Estimated by a model fitted to DFT

Crystal, Symmetry, Case, Method, Remark, Result
4H-SiC, P63mc, C_Si substitutional defect paired with a single Li atom replacing C at nearest-neighbour distance, ML-predicted HSE06, shallow levels aren't counted, transition level above valence band (0/-1) 1.66 eV
monoclinic HfO2, P21/c, one In atom in place of a host Hf atom and the Si-on-O substitution on neighbouring sites, estimated HSE06, shallow levels aren't counted, +1/-1 level below the conduction band minimum 2.48 eV
litharge-type SnO, -, yttrium replacing a tin atom beside carbon at an oxygen site, surrogate HSE06, shallow levels aren't counted, thermodynamic +2/+1 level above the valence band 0.06 eV
α-quartz SiO2, -, interstitial Fe beside a Re_Si substitution, ML-HSE06, shallow levels aren't counted, thermodynamic charge transition level (+2/+1) from the valence band 2.52 eV